Estimates, from a fitted model

Columns: ML-estimated band gap [eV]; ML-estimated linear coefficient of thermal expansion [10⁻⁶/K]; ML-estimated mean atomic volume [Å³]; ML-estimated thermal conductivity λ [W/(m K)]; ML-estimated tensile modulus [GPa]
CuGaSiO4 is 3.37, 4.2, 12.5, 2.9, 93
orthorhombic GdInS3 (Pnma) is 1.67, 12.4, 22, 1.1, 77
K3InAs2O8 is 4.41, 21.4, 15.2, 2.1, 64
Ca3.05Sm0.95Bi3 is 0.22, 15.3, 32, 1.1, 60
K6Sn2S6.44Se0.56 is 2.75, 26.9, 30, 0.9, 23.2
RbSb3Te1.4W0.6O12 is 3.66, 12.0, 14.8, 1.7, 92
Ga1.97Cu0.03Se2.95 is 2.10, 9.9, 25, 2.2, 58
orthorhombic Mn0.32Zn0.68SiN2 (Pna21) is 3.92, 4.1, 10.9, 9, 255